Estimated by a model fitted to DFT

Pnma SrCaSi(001) on P63mc AlN(10-10) | ML-estimated r2SCAN+rVV10 | work of separation 1.43 J/m^2